Output of a DFT surrogate for possibly hypothetical materials.

Calculations on melt-quenched amorphous (B<sub>2</sub>O<sub>3</sub>)<sub>0.439</sub>(Al<sub>2</sub>O<sub>3</sub>)<sub>0.43</sub>(ZrO<sub>2</sub>)<sub>0.131</sub> with ML-r2SCAN+rVV10 (remark: a learned potential made the glass) yield a density of 2.8 g/cm³.

With ML-r2SCAN+rVV10, we obtain for melt-quenched amorphous Ge<sub>23</sub>P<sub>13</sub>Se<sub>64</sub> (at.%) (remark: a learned potential made the glass) a density of 4.0 g/cm³.

With ML-DFT-r2SCAN, we obtain for melt-quenched amorphous Ni<sub>54</sub>Y<sub>5</sub>Si<sub>41</sub> (at.%) (remark: a learned potential made the glass) a density of 6.5 g/cm³.

Calculations on melt-quenched amorphous (La<sub>2</sub>O<sub>3</sub>)<sub>0.329</sub>(TiO<sub>2</sub>)<sub>0.575</sub>(Al<sub>2</sub>O<sub>3</sub>)<sub>0.041</sub>(HfO<sub>2</sub>)<sub>0.055</sub> with ML-r2SCAN+rVV10 (remark: a learned potential made the glass) yield a density of 5.4 g/cm³.

With ML-r2SCAN+rVV10, we obtain for melt-quenched amorphous In<sub>23</sub>Al<sub>10</sub>Te<sub>67</sub> (at.%) (remark: a learned potential made the glass) a density of 5.4 g/cm³.

With ML-r2SCAN+rVV10, we obtain for melt-quenched amorphous (HfO<sub>2</sub>)<sub>0.52</sub>(BaO)<sub>0.36</sub>(SiO<sub>2</sub>)<sub>0.12</sub> (remark: a learned potential made the glass) a density of 6.8 g/cm³.

Calculations on melt-quenched amorphous (Al<sub>2</sub>O<sub>3</sub>)<sub>0.583</sub>(SiO<sub>2</sub>)<sub>0.333</sub>(B<sub>2</sub>O<sub>3</sub>)<sub>0.083</sub> with ML-r2SCAN+rVV10 (remark: a learned potential made the glass) yield a density of 2.9 g/cm³.

Calculations on amorphous Ge35S17Se48 with ML-r2SCAN+rVV10 (remark: a learned potential made the glass) yield a density of 3.9 g/cm³.

With ML-r2SCAN+rVV10, we obtain for amorphous Al35In33Zn32 oxide (remark: a learned potential made the glass) a density of 5.2 g/cm³.

Calculations on melt-quenched amorphous (Ga<sub>2</sub>O<sub>3</sub>)<sub>0.754</sub>(ZrO<sub>2</sub>)<sub>0.246</sub> with ML-r2SCAN+rVV10 (remark: a learned potential made the glass) yield a density of 5.3 g/cm³.

With ML-r2SCAN+rVV10, we obtain for melt-quenched amorphous (SiO<sub>2</sub>)<sub>0.802</sub>(P<sub>2</sub>O<sub>5</sub>)<sub>0.108</sub>(Al<sub>2</sub>O<sub>3</sub>)<sub>0.048</sub>(B<sub>2</sub>O<sub>3</sub>)<sub>0.042</sub> (remark: a learned potential made the glass) a density of 2.3 g/cm³.

Calculations on melt-quenched amorphous (Ga<sub>2</sub>O<sub>3</sub>)<sub>0.342</sub>(ZrO<sub>2</sub>)<sub>0.658</sub> with ML-r2SCAN+rVV10 (remark: a learned potential made the glass) yield a density of 5.3 g/cm³.